Learned estimates of DFT results for materials that may not exist (not simulated directly):

Calculations on an interstitial K atom (Kᵢ) in orthorhombic Ag₂SnTe₂S [No. 36] with ML-r2SCAN+rVV10, against HSE06's band edges yield an energy separation between the deepest defect level and the nearest band edge of 0.128 eV.
Calculations on interstitial H in La3YO6 [R-3] with ML-r2SCAN, against HSE06's band edges yield an energy separation between the deepest defect level and the nearest band edge of 2.08 eV.
With ML-r2SCAN, against HSE06's band edges, we obtain for antisite Sb on the O sublattice (Sb_O) in monoclinic YSbO₄ [No. 15] an energy separation between the deepest defect level and the nearest band edge of 1.77 eV.
Calculations on P substituting for S (P_S) in monoclinic AgGaTeS [No. 9] with ML-r2SCAN+rVV10, against HSE06's band edges yield an energy separation between the deepest defect level and the nearest band edge of 0.466 eV.
Calculations on N substituting for Te (N_Te) in tetragonal K₂TeF₄ [No. 139] with ML-r2SCAN+rVV10, against HSE06's band edges yield an energy separation between the deepest defect level and the nearest band edge of 1.36 eV.
Calculations on Bi substituting for Se (Bi_Se) in orthorhombic ordered CdTe₀.₇₅Se₀.₂₅ [No. 25] with ML-r2SCAN+rVV10, against HSE06's band edges yield an energy separation between the deepest defect level and the nearest band edge of 0.57 eV.
Calculations on interstitial H in Zn2HfO4 [C2/m] with ML-r2SCAN, against HSE06's band edges yield an energy separation between the deepest defect level and the nearest band edge of 0.57 eV.
With ML-r2SCAN, against HSE06's band edges, we obtain for an interstitial C atom (Cᵢ) in rhombohedral LaBiO₃ [No. 161] an energy separation between the deepest defect level and the nearest band edge of 2.06 eV.
With ML-r2SCAN+rVV10, against HSE06's band edges, we obtain for N on P's site in CuPS3 [P42/mnm] an energy separation between the deepest defect level and the nearest band edge of 0.85 eV.
Calculations on Ba substituting for Cd (Ba_Cd) in monoclinic Cd₂ZnTe₃ [No. 9] with ML-r2SCAN+rVV10, against HSE06's band edges yield an energy separation between the deepest defect level and the nearest band edge of 0.291 eV.
With ML-r2SCAN, against HSE06's band edges, we obtain for an interstitial Cu atom (Cuᵢ) in rhombohedral germanium dioxide [No. 167] an energy separation between the deepest defect level and the nearest band edge of 1.22 eV.
With ML-r2SCAN+rVV10, against HSE06's band edges, we obtain for Ge on As's site in Bi7As9O24 [P1] an energy separation between the deepest defect level and the nearest band edge of 1.57 eV.
Calculations on Ag on Cd's site in Cd4Se3S [Pmn21] with ML-r2SCAN+rVV10, against HSE06's band edges yield an energy separation between the deepest defect level and the nearest band edge of 0.61 eV.
With ML-r2SCAN, against HSE06's band edges, we obtain for an interstitial Cl atom (Clᵢ) in monoclinic lutetium tantalate [No. 13] an energy separation between the deepest defect level and the nearest band edge of 2.34 eV.
Calculations on an interstitial Cu atom (Cuᵢ) in triclinic Be₄Si₄NAs₇ [No. 1] with ML-r2SCAN, against HSE06's band edges yield an energy separation between the deepest defect level and the nearest band edge of 0.269 eV.
With ML-r2SCAN, against HSE06's band edges, we obtain for C substituting for N (C_N) in pyrite-type SiN₂ an energy separation between the deepest defect level and the nearest band edge of 1.48 eV.
Calculations on Ni substituting for Cu (Ni_Cu) in monoclinic Cu₆Zn₃Sn₃Se₄S₈ [No. 8] with ML-r2SCAN, against HSE06's band edges yield an energy separation between the deepest defect level and the nearest band edge of 0.293 eV.
Calculations on an interstitial P atom (Pᵢ) in tetragonal ordered Mg₀.₅Zn₀.₅Te [No. 122] with ML-r2SCAN+rVV10, against HSE06's band edges yield an energy separation between the deepest defect level and the nearest band edge of 1.19 eV.
Calculations on an interstitial S atom (Sᵢ) in hexagonal calcium oxide [No. 194] with ML-r2SCAN, against HSE06's band edges yield an energy separation between the deepest defect level and the nearest band edge of 1.65 eV.
With ML-r2SCAN+rVV10, against HSE06's band edges, we obtain for Cr substituting for vanadium (Cr_V) in orthorhombic vanadium pentoxide [No. 62] an energy separation between the deepest defect level and the nearest band edge of 1.59 eV.
With ML-r2SCAN, against HSE06's band edges, we obtain for Pb substituting for Sn (Pb_Sn) in orthorhombic ZrSnO₄ [No. 65] an energy separation between the deepest defect level and the nearest band edge of 0.72 eV.
With ML-r2SCAN+rVV10, against HSE06's band edges, we obtain for Na substituting for Cd (Na_Cd) in hexagonal cadmium telluride [No. 186] an energy separation between the deepest defect level and the nearest band edge of 0.217 eV.
Calculations on Sn on Se's site in Na4Cd3Se5 [P-4m2] with ML-r2SCAN, against HSE06's band edges yield an energy separation between the deepest defect level and the nearest band edge of 0.74 eV.
With ML-r2SCAN, against HSE06's band edges, we obtain for Pt on B's site in ScIn3Ga3BN8 [P21/c] an energy separation between the deepest defect level and the nearest band edge of 0.92 eV.
Calculations on interstitial H in Cu2AlBTe4 [I-4] with ML-r2SCAN, against HSE06's band edges yield an energy separation between the deepest defect level and the nearest band edge of 0.391 eV.
Calculations on interstitial H in La2W2O9 [P-1] with ML-r2SCAN, against HSE06's band edges yield an energy separation between the deepest defect level and the nearest band edge of 0.79 eV.
With ML-r2SCAN, against HSE06's band edges, we obtain for Li substituting for Ca (Li_Ca) in monoclinic Ca₂RhNbO₆ [No. 14] an energy separation between the deepest defect level and the nearest band edge of 0.434 eV.
With ML-r2SCAN, against HSE06's band edges, we obtain for an interstitial H atom (Hᵢ) in monoclinic ordered CuSiAsSe₀.₂₅S₀.₇₅ [No. 8] an energy separation between the deepest defect level and the nearest band edge of 0.400 eV.
With ML-r2SCAN, against HSE06's band edges, we obtain for an interstitial H atom (Hᵢ) in orthorhombic AgCu₂TaTe₂S₂ [No. 35] an energy separation between the deepest defect level and the nearest band edge of 0.85 eV.
With ML-r2SCAN, against HSE06's band edges, we obtain for In substituting for Ge (In_Ge) in cubic GeN₂ [No. 205] an energy separation between the deepest defect level and the nearest band edge of 0.473 eV.
With ML-r2SCAN, against HSE06's band edges, we obtain for Ni substituting for O (Ni_O) in orthorhombic Cd₂BeO₃ [No. 36] an energy separation between the deepest defect level and the nearest band edge of 0.84 eV.
With ML-r2SCAN, against HSE06's band edges, we obtain for Zn substituting for Ga (Zn_Ga) in monoclinic Ga₂CuSi₂O₈ [No. 15] an energy separation between the deepest defect level and the nearest band edge of 1.51 eV.